Estimated by a model fitted to DFT

{"formula": "monoclinic HfO2", "case": "interstitial lithium beside an yttrium atom occupying a hafnium site", "xc": "surrogate HSE06", "remark": "shallow levels aren't counted", "transition level above valence band (+1/0) [eV]": 0.28}
{"formula": "wurtzite ZnO", "case": "C at a site normally held by O with N occupying one O site as its nearest neighbour", "xc": "ML-predicted HSE06", "remark": "shallow levels aren't counted", "ε(+1/-1) referenced to the valence band edge [eV]": 1.96}
{"formula": "sinoite (Si2N2O)", "case": "Cl on the N site next to Y substituting for Si", "xc": "ML-HSE06", "remark": "shallow levels aren't counted", "transition level for +2/+1 relative to the VBM [eV]": 0.17}
{"formula": "2H-MoS2", "case": "beryllium in place of one molybdenum atom paired with substitutional zirconium on the molybdenum sublattice", "xc": "surrogate HSE06", "remark": "shallow levels aren't counted", "E(-2/-3) − E_VBM [eV]": 1.2}